Estimates from a network trained on simulations for real and hypothetical materials.

crystal  theory  remark  density [g/cm³]
a-Si₀.₈Zr₀.₂O₁.₁₇₂N₀.₅₅₂  ML-r²SCAN+rVV10  a learned potential made the glass  3.15
amorphous 26.6La₂O₃·39.2HfO₂·13.3Ga₂O₃·21SiO₂  ML-r²SCAN+rVV10  a learned potential made the glass  6.40
amorphous 24.8Al₂O₃·45SnO₂·20.2La₂O₃·10.1P₂O₅  ML-r²SCAN+rVV10  a learned potential made the glass  5.05
amorphous Si86Mg11Ta3 oxynitride with 18% N  ML-r²SCAN+rVV10  a learned potential made the glass  2.69